Neural-network predictions for materials that may not exist.

When NaCuMgTiO4 in No. 11 is calculated with ML-r2SCAN+U, the E(VB) − E(VB−1) in the spin channel of the valence-band maximum is 0.03 eV.
When K4OsO5 in I4 is calculated with ML-r2SCAN, the E(VB) − E(VB−1) in the spin channel of the valence-band maximum is 0.74 eV.
When CoTeO3 in No. 148 is calculated with ML-r2SCAN+U, the E(VB) − E(VB−1) in the spin channel of the valence-band maximum is 0.01 eV.
When Li2CeS3 in No. 12 is calculated with ML-r2SCAN, the E(VB) − E(VB−1) in the spin channel of the valence-band maximum is 0.01 eV.
When MnPtBr6 in No. 15 is calculated with ML-r2SCAN+U+rVV10, the E(VB) − E(VB−1) in the spin channel of the valence-band maximum is 0.00 eV.
When Mn2In2NiPdO8 in No. 13 is calculated with ML-r2SCAN+U, the E(VB) − E(VB−1) in the spin channel of the valence-band maximum is 0.03 eV.
When FeMn6Nb4O18 in No. 143 is calculated with ML-r2SCAN+U, the E(VB) − E(VB−1) in the spin channel of the valence-band maximum is 0.11 eV.
When CuAl2O4 in No. 122 is calculated with ML-r2SCAN+U, the E(VB) − E(VB−1) in the spin channel of the valence-band maximum is 0.00 eV.
When Cs3MnCr3O8 in No. 166 is calculated with ML-r2SCAN+U, the E(VB) − E(VB−1) in the spin channel of the valence-band maximum is 0.03 eV.
When MgLaPbRuO6 in Pc is calculated with ML-r2SCAN, the E(VB) − E(VB−1) in the spin channel of the valence-band maximum is 0.00 eV.
When Na3Np3Zn3SnTe10 in P4mm is calculated with ML-r2SCAN+rVV10, the E(VB) − E(VB−1) in the spin channel of the valence-band maximum is 0.06 eV.
We ran ML-r2SCAN on Cs2TiVCoNiF12 in No. 149 and found that its E(VB) − E(VB−1) in the spin channel of the valence-band maximum is 0.01 eV.
We ran ML-r2SCAN on LuPaVO5 in No. 15 and found that its E(VB) − E(VB−1) in the spin channel of the valence-band maximum is 0.01 eV.
When Na2FeIn(P2O7)2 in No. 1 is calculated with ML-r2SCAN+U, the E(VB) − E(VB−1) in the spin channel of the valence-band maximum is 0.04 eV.
When Na2IrO3 in No. 2 is calculated with ML-r2SCAN, the E(VB) − E(VB−1) in the spin channel of the valence-band maximum is 0.03 eV.
When ordered NiI0.5Br1.5 in No. 164 is calculated with ML-r2SCAN+U+rVV10, the E(VB) − E(VB−1) in the spin channel of the valence-band maximum is 0.01 eV.